Q: What does ML-r2SCAN+rVV10 with HSE06 band edges give for Sb on In's site in Ba2BiInSe5 (space group Cmc21) (in the growth that favours it most) (remark: further charges may be stable)?
A: The defect formation energy at the valence band maximum (q = +1) is -0.14 eV.

Q: What does ML-r2SCAN+rVV10 with HSE06 band edges give for a MgAg(110)/beryllium oxide (101̄0) stack (remark: this method failed a lab check)?
A: The φBp is 5.05 eV.

Task: estimate the ML-DFT (r2SCAN) result for tetragonal Ge₄IrPd (space group No. 123).
Answer: transport spin polarization Pt 15 %

Q: What does ML-hybrid DFT (HSE06) give for tetragonal Ba₂LaZn₂TaO₈ (space group No. 123)?
A: The optical reflectivity at photon energies below Eg is 0.124.

Task: estimate the ML-DFT (r2SCAN) result for orthorhombic Zn₃Pd₂Ir₃ (space group No. 71).
Answer: spin polarisation at the Fermi level -5 %

Task: estimate the ML-DFT (r2SCAN) result for tetragonal AlCd₄TeSeS₃ (space group No. 121).
Answer: ρ_calc 4.80 g cm⁻³

Q: What does ML-DFT (r2SCAN) give for monoclinic CuP₃O₉ (space group No. 9)?
A: The Weiss temperature θW is -93 K.

Q: What does ML-DFT (r2SCAN) give for rhombohedral Ta₄GeSnC₂ (space group No. 148)?
A: The solar absorptance αs (opaque) is 42.1 %.